Formula; Symmetry; System; Functional; Remark; Result
amorphous Al₀.₉Si₀.₁O₁.₅₅ deposited on ML MoTe₂; -; -; ML-r2SCAN with hybrid band edges; "a learned potential made the glass; this method failed a lab check"; electron barrier 1.54 eV
BN (110) (F4̄3m)/MgV₂O₆ (001) (C2/m); -; -; ML-r2SCAN+rVV10; this method failed a lab check; work of separation 1.07 J/m²
glassy Se₃₆Ge₃₅Si₂₂Ga₇; -; -; ML-r2SCAN+D3; a learned potential made the glass; formation energy -0.14 eV/atom
LaReO₄F₂; P2₁/c, no. 14; -; ML-r2SCAN+D4; -; predicted band gap 3.92 eV
Mg₂InAsN₄; Pmn2₁, no. 31; -; ML-r²SCAN; -; bulk modulus 144 GPa
Na₂In₂SeS₃; C2, no. 5; sulfur vacancy defect (Vac_S), at the allowed chemical potentials that minimize its formation energy; ML-r2SCAN with HSE06 band edges; further charges may be stable; formation energy with Fermi level in mid gap 1.18 eV
stack with a mixed oxide of rubidium (75%) and lanthanum (25%) between amorphous SiO₂ and amorphous HfO₂; -; -; ML-r²SCAN; "a learned potential made the glass; this method failed a lab check; the HfO2 is largely crystalline"; threshold shift -1.813 V
ZnP₆ON₁₀; C2/m, no. 12; native oxygen interstitial (Oᵢ); ML-r2SCAN with HSE06 band edges; further charges may be stable; transition level above valence band (0/-1) 2.59 eV
RbBr (100) (Fm3̄m)/SrBr₂ (001) (P4/n) stack; -; -; ML-r2SCAN+rVV10 with HSE06 band edges; -; valence offset (film less substrate) -0.30 eV
Zn₂Al; P3̄m1, no. 164; single Al ↔ Zn site swap, charge: 0; ML-r²SCAN; -; energy to exchange two nearby atoms 0.06 eV
CaBe₂O₃; Pnma, no. 62; -; ML-r²SCAN; -; mean lattice thermal conductivity with one isotope of each element at 300 K by the Boltzmann equation in r2SCAN 8.3 W/(m K)
antifluorite dicalcium germanide; -; -; ML-r²SCAN; without LO-TO splitting; top optical phonon 182 cm-1
Sc18Sb6Te3As3S2N4; Pmmn; -; ML-r²SCAN; -; bulk modulus 88 GPa
BaAl₂Si₄S₁₂ (100); P4/mcc, no. 124; -; ML-r2SCAN+rVV10; -; ionization energy 6.40 eV
Sr2O(CN2); R-3m; Pb on Sr's site; ML-HSE; further charges may be stable; transition level above valence band (0/-1) 4.38 eV
YAlSe3; Cmc21; (010) surface; ML-r2SCAN+rVV10; -; surface energy 0.12 J/m2
interface of InP with AlAs on Si₀.₂₅Ge₀.₇₅(001); -; -; ML-HSE06 + SOC; this method failed a lab check; electron barrier from the first layer into the second 0.25 eV
calcium metavanadate (CaV₂O₆); C2/m, no. 12; molybdenum incorporated on the vanadium sublattice (Mo_V); ML-DD-RSH-CAM; further charges may be stable; transition level above valence band (+1/0) 4.01 eV
TiRu contact on diamond (111); -; -; ML-r2SCAN with HSE06 band edges; this method failed a lab check; electron barrier 4.14 eV
Ge₃Te₂S; P3̄m1, no. 164; -; ML-r2SCAN+rVV10; -; energy of formation -0.05 eV/atom
BaMgGe₂O₆ (0001); P6₃/mcm, no. 193; -; ML-r²SCAN; -; ionization energy 3.68 eV
IrZn; P4/mmm; (101) surface; ML-r²SCAN; -; surface energy 1.87 J/m2
MgCdTe₂; Pmn2₁, no. 31; lithium incorporated on the magnesium sublattice (Li_Mg), at the allowed chemical potentials that minimize its formation energy; ML-r2SCAN+rVV10 with HSE06 band edges; further charges may be stable; formation energy with Fermi level in mid gap 0.11 eV
EuY2Sn5Au; Imm2; -; ML-r²SCAN; -; plasma frequency 2.73 eV